Output of a DFT surrogate for known or invented materials (not simulated directly)

Task: estimate the ML-r²SCAN+rVV10 result for CsRbYBiTe₄ in P1̄ (at 300 K).
Answer: frequency below which heat is carried (90%) 75 cm-1

Task: estimate the ML-DFT-r2SCAN result for CaYCu₂Si₂ in P3̄m1.
Answer: reflectance (dip in reflectance) 26.3 %